orthorhombic Ba11Li4Zr5Sb6O51 [Pnma] by ML-r2SCAN meta-GGA -> hole effective mass 7.6 m_0
rhombohedral YTi3Ir4SiSb3 [R3m] by ML-r2SCAN meta-GGA -> G 64 GPa
TiNi3 on Cd2SeTe(001) by ML-r2SCAN meta-GGA -> energy per unit interface area 1.13 J/m^2
C in Ni at 900 K by ML-r2SCAN meta-GGA -> intergranular segregation free energy -0.79 eV